Machine-learning estimates, not calculations

a film of LaZn5(10-10) [P6/mmm] on YGe3(001) [Cmcm] was studied in estimated r2SCAN+rVV10, where its work of separation equals 2.33 J m-2.

Within estimated r2SCAN+rVV10, P42/mnm CoGa3(001) on Pm-3m PrHg(100) is found to have a work of separation of 3.02 J m-2.